# Approximate values from a learned model for materials that may not exist

Calculations on cesium indium sulfide (CsIn2S4) (No. 70) with ML-r2SCAN with spin–orbit coupling yield a spin splitting of the conduction band of 0.0 meV.

With ML-r2SCAN with spin–orbit coupling, we obtain for C2H6O6 (P21/c) a spin splitting of the conduction band of 0.0 meV.

Calculations on mercury rhenium oxide (HgRe2O8) (No. 147) with ML-r2SCAN with spin–orbit coupling yield a spin splitting of the conduction band of 0.0 meV.

With ML-r2SCAN with spin–orbit coupling, we obtain for potassium sodium lead oxide (K3NaPbO4) (No. 14) a spin splitting of the conduction band of 0.0 meV.

With ML-r2SCAN with spin–orbit coupling, we obtain for HPaSiO5 (C2/c) a spin splitting of the conduction band of 0.0 meV.

Calculations on Ba2Na6Si2Br3N5 (No. 2) with ML-r2SCAN with spin–orbit coupling yield a spin splitting of the conduction band of 0.0 meV.

With ML-r2SCAN with spin–orbit coupling, we obtain for cesium rubidium yttrium bromide (Cs2RbYBr6) (No. 14) a spin splitting of the conduction band of 0.0 meV.

With ML-r2SCAN with spin–orbit coupling, we obtain for NaVO2F2 (No. 14) a spin splitting of the conduction band of 0.0 meV.

Calculations on sodium barium phosphide (NaBaP) (No. 187) with ML-r2SCAN with spin–orbit coupling yield a spin splitting of the conduction band of 0.0 meV.

Calculations on Dy3Si3O10F (Pmm2) with ML-r2SCAN with spin–orbit coupling yield a spin splitting of the conduction band of 0.0 meV.

Calculations on lithium gold selenide (LiAuSe2) (No. 33) with ML-r2SCAN with spin–orbit coupling yield a spin splitting of the conduction band of 20.3 meV.

With ML-r2SCAN with spin–orbit coupling, we obtain for C8H12MnCs2N6O6 (No. 2) a spin splitting of the conduction band of 0.0 meV.

Calculations on RbNa2Al2Bi3S9 (No. 12) with ML-r2SCAN with spin–orbit coupling yield a spin splitting of the conduction band of 0.0 meV.

With ML-r2SCAN with spin–orbit coupling, we obtain for lithium lead sodium bromide (LiPb2NaBr6) (No. 4) a spin splitting of the conduction band of 137.0 meV.

With ML-r2SCAN with spin–orbit coupling, we obtain for Cs2FrNbTe4 (I-42m) a spin splitting of the conduction band of 0.1 meV.

Calculations on sodium zirconium iodide (Na2ZrI6) (No. 162) with ML-r2SCAN with spin–orbit coupling yield a spin splitting of the conduction band of 0.0 meV.

With ML-r2SCAN with spin–orbit coupling, we obtain for Rb2CaCeBr8 (P2/m) a spin splitting of the conduction band of 0.0 meV.

With ML-r2SCAN with spin–orbit coupling, we obtain for C15H20N4 (No. 12) a spin splitting of the conduction band of 0.0 meV.

With ML-r2SCAN with spin–orbit coupling, we obtain for PtGe2O6 (No. 14) a spin splitting of the conduction band of 0.0 meV.

With ML-r2SCAN with spin–orbit coupling, we obtain for potassium strontium osmium oxide (KSr2OsO5) (No. 71) a spin splitting of the conduction band of 0.0 meV.

Calculations on cesium indium silver fluoride (Cs3InAgF10) (No. 148) with ML-r2SCAN with spin–orbit coupling yield a spin splitting of the conduction band of 0.0 meV.

With ML-r2SCAN with spin–orbit coupling, we obtain for ZnF2 (I41/acd) a spin splitting of the conduction band of 0.0 meV.

With ML-r2SCAN with spin–orbit coupling, we obtain for S3H10Cl5Hg2N (No. 2) a spin splitting of the conduction band of 0.0 meV.

With ML-r2SCAN with spin–orbit coupling, we obtain for Sr2YPO6 (No. 81) a spin splitting of the conduction band of 0.0 meV.